Calculated results with some random noise added

When C on O's site next to W on Hf's site in monoclinic HfO2 in P21/c is calculated with approximate DFT-HSE06 (remark: some electrons of C_O–W_Hf(-4) may be the host's own; C_O–W_Hf can rearrange into a lower defect; some electrons of W_Hf(-3) may be the host's own), the complex binding energy for EF at the CBM (positive = bound) is -0.65 eV.
When a pair made of an Al-for-Hf substitution and a Sc-for-Hf substitution in ordered Hf0.5Zr0.5O2 in No. 7 (ordered arrangement of the alloy atoms) is calculated with approximate DFT-HSE06 (remark: the host may rearrange around Al_Hf–Sc_Hf(+1); the host may rearrange around Al_Hf(+1); the host may rearrange around Sc_Hf(+1)), the complex binding energy for Fermi level at the host's own trapped hole's level (positive = bound) is 1.13 eV.